Rough figures, taken from calculations and perturbed at random

Formula, Case, Method, Result
beta-Ga₂O₃, (Fe_{Ga}–Ge_{Ga}) defect complex, approximate HSE, "Eb (neutral defects, positive means attraction) 0.67 eV"
c-Si, (Te_{Si}–Zn_{Si}) defect complex, approximate HSE, "Eb (Fermi energy at the valence band edge, positive means attraction) 1.3 eV"
monoclinic HfO₂, (Ti_{Hf}–Zr_{Hf}) defect complex, approximate HSE, "Eb (Fermi level at the host's own trapped hole's level, positive means attraction) -0.18 eV"
alpha-Ge, (Al_{Ge}–In_{Ge}) defect complex, approximate HSE, "Eb (Al_{Ge}⁻ + In_{Ge}⁻ + h⁺ → (Al_{Ge}-In_{Ge})⁻, positive means attraction) -0.43 eV"